Values estimated by a neural network for real and hypothetical materials.

Ge2Sb2Se3Te2 in P3m1, Se self-interstitial (Se_i), growth conditions most conducive to defect formation
functional: ML-r²SCAN+rVV10 with HSE06 band edges
remark: further charges may be stable
defect formation energy E^f for a mid-gap Fermi level: 1.46 eV

Mg2SSe in P3m1, Cl-on-S substitution (Cl_S), growth conditions most conducive to defect formation
functional: ML-r²SCAN with HSE06 band edges
remark: further charges may be stable
defect formation energy E^f for a mid-gap Fermi level: -0.34 eV

Si in Fd-3m, substitutional Ca (Ca_Si), growth conditions most conducive to defect formation
functional: ML-r²SCAN with HSE06 band edges
remark: further charges may be stable
defect formation energy E^f for a mid-gap Fermi level: 3.91 eV

Nb2O8Se in P1, C-on-O substitution (C_O), growth conditions most conducive to defect formation
functional: ML-r²SCAN with HSE06 band edges
remark: further charges may be stable
defect formation energy E^f for a mid-gap Fermi level: 4.61 eV

As2BaMg2O8 in P21/c, As on the Mg site (As_Mg), growth conditions most conducive to defect formation
functional: ML-r²SCAN with HSE06 band edges
remark: further charges may be stable
defect formation energy E^f for a mid-gap Fermi level: 1.13 eV

Li3O4P in P2/c, O self-interstitial (O_i), growth conditions most conducive to defect formation
functional: ML-r²SCAN with HSE06 band edges
remark: further charges may be stable
defect formation energy E^f for a mid-gap Fermi level: 3.09 eV

As3SbSe6 in P21/m, Si-on-Sb substitution (Si_Sb), growth conditions most conducive to defect formation
functional: ML-r²SCAN+rVV10 with HSE06 band edges
remark: further charges may be stable
defect formation energy E^f for a mid-gap Fermi level: 0.93 eV

Cu2GaInSe2Te2 in C2, Mg-on-Ga substitution (Mg_Ga), growth conditions most conducive to defect formation
functional: ML-r²SCAN+rVV10 with HSE06 band edges
remark: further charges may be stable
defect formation energy E^f for a mid-gap Fermi level: 0.34 eV

Cd4TeSe3 in Pmm2, F on Se's site, in the growth that favours it most
functional: ML-r²SCAN+rVV10 with HSE06 band edges
remark: further charges may be stable
defect formation energy E^f for a mid-gap Fermi level: 0.85 eV

Cu2O14Sr9Zn4 in C2/m, F-on-O substitution (F_O), growth conditions most conducive to defect formation
functional: ML-r²SCAN with HSE06 band edges
remark: further charges may be stable
defect formation energy E^f for a mid-gap Fermi level: 1.04 eV

SeTe in P1, I-on-Se substitution (I_Se), growth conditions most conducive to defect formation
functional: ML-r²SCAN+rVV10 with HSE06 band edges
remark: further charges may be stable
defect formation energy E^f for a mid-gap Fermi level: 1.61 eV

Ga7Se10 in R32, P-on-Se substitution (P_Se), growth conditions most conducive to defect formation
functional: ML-r²SCAN+rVV10 with HSE06 band edges
remark: further charges may be stable
defect formation energy E^f for a mid-gap Fermi level: 0.60 eV

Al2Te6Zn3 in C2, missing Zn atom (v_Zn), growth conditions most conducive to defect formation
functional: ML-r²SCAN with HSE06 band edges
remark: further charges may be stable
defect formation energy E^f for a mid-gap Fermi level: 0.17 eV

Cd2SeTe2Zn in Cmc21, Tb-on-Zn substitution (Tb_Zn), growth conditions most conducive to defect formation
functional: ML-r²SCAN+rVV10 with HSE06 band edges
remark: further charges may be stable
defect formation energy E^f for a mid-gap Fermi level: 1.09 eV

brownmillerite-type Al2Ca2O5, Ge-on-Al substitution (Ge_Al), growth conditions most conducive to defect formation
functional: ML-r²SCAN with HSE06 band edges
remark: further charges may be stable
defect formation energy E^f for a mid-gap Fermi level: 0.55 eV

CaSe in Fm-3m, La-on-Ca substitution (La_Ca)
functional: an ML model of the study of a defect (r²SCAN, against HSE06's band edges, with one trapped carrier's self-interaction removed)
remark: further charges may be stable
E_f(defect) at EF = (EV + EC)/2 for the most favorable chemical potentials: -0.71 eV

IrRhS2Sb2 in P21, Sb on the Ir site (Sb_Ir), growth conditions most conducive to defect formation
functional: ML-r²SCAN with HSE06 band edges
remark: further charges may be stable
defect formation energy E^f for a mid-gap Fermi level: 1.99 eV

Sb2O2(SO4) in C2/c, Ge on Sb's site
functional: an ML model of the study of a defect (r²SCAN, against HSE06's band edges)
remark: further charges may be stable
E_f(defect) at EF = (EV + EC)/2 for the most favorable chemical potentials: 1.34 eV

Sr5Ga6O14 in P21/c, Mg on Sr's site, in the growth that favours it most
functional: ML-r²SCAN with HSE06 band edges
remark: further charges may be stable
defect formation energy E^f for a mid-gap Fermi level: 1.08 eV

GeSi in F-43m, Mn-on-Ge substitution (Mn_Ge), growth conditions most conducive to defect formation
functional: ML-r²SCAN with HSE06 band edges
remark: further charges may be stable
defect formation energy E^f for a mid-gap Fermi level: 1.89 eV

CuInS4Si in I-4, missing Si atom (v_Si), growth conditions most conducive to defect formation
functional: ML-r²SCAN with HSE06 band edges
remark: further charges may be stable
defect formation energy E^f for a mid-gap Fermi level: 2.07 eV

AlF2O3SrTl in P63/m, missing Al atom (v_Al), growth conditions most conducive to defect formation
functional: ML-r²SCAN with HSE06 band edges
remark: further charges may be stable
defect formation energy E^f for a mid-gap Fermi level: 5.31 eV

BCeN2 in P-1, missing B atom (v_B), growth conditions most conducive to defect formation
functional: ML-r²SCAN with HSE06 band edges
remark: further charges may be stable
defect formation energy E^f for a mid-gap Fermi level: 2.21 eV

Mg2Te3Zn in Cc, Na-on-Zn substitution (Na_Zn), growth conditions most conducive to defect formation
functional: ML-r²SCAN+rVV10 with HSE06 band edges
remark: further charges may be stable
defect formation energy E^f for a mid-gap Fermi level: 0.38 eV

CuHfInSSe2 in Cmcm, missing Hf atom (v_Hf), growth conditions most conducive to defect formation
functional: ML-r²SCAN with HSE06 band edges
remark: further charges may be stable
defect formation energy E^f for a mid-gap Fermi level: 1.27 eV

AgPS4Zn in Pna21, Pd-on-Ag substitution (Pd_Ag), growth conditions most conducive to defect formation
functional: ML-r²SCAN+rVV10 with HSE06 band edges
remark: further charges may be stable
defect formation energy E^f for a mid-gap Fermi level: 1.02 eV

O9Te2V2 in P21/c, vanadium self-interstitial, growth conditions most conducive to defect formation
functional: ML-r²SCAN+rVV10 with HSE06 band edges
remark: further charges may be stable
defect formation energy E^f for a mid-gap Fermi level: 0.54 eV

Ag2AlBSe4 in I-4, Be-on-B substitution (Be_B), growth conditions most conducive to defect formation
functional: ML-r²SCAN with HSE06 band edges
remark: further charges may be stable
defect formation energy E^f for a mid-gap Fermi level: -0.28 eV

I2PbSb2 in P-3m1, interstitial H (H_i)
functional: an ML model of the study of a defect (r²SCAN+rVV10, against HSE06's band edges)
remark: further charges may be stable
E_f(defect) at EF = (EV + EC)/2 for the most favorable chemical potentials: 1.41 eV

Mg2Sn2AsP3 in C2, Fe on Mg's site
functional: an ML model of the study of a defect (r²SCAN+rVV10, against HSE06's band edges)
remark: further charges may be stable
E_f(defect) at EF = (EV + EC)/2 for the most favorable chemical potentials: 1.42 eV

GaIn3P4 in P-43m, Ga on the In site (Ga_In), growth conditions most conducive to defect formation
functional: ML-r²SCAN with HSE06 band edges
remark: further charges may be stable
defect formation energy E^f for a mid-gap Fermi level: -0.01 eV

BPH in P-3m1, Si on P's site
functional: an ML model of the study of a defect (r²SCAN+rVV10, against HSE06's band edges)
remark: further charges may be stable
E_f(defect) at EF = (EV + EC)/2 for the most favorable chemical potentials: 0.71 eV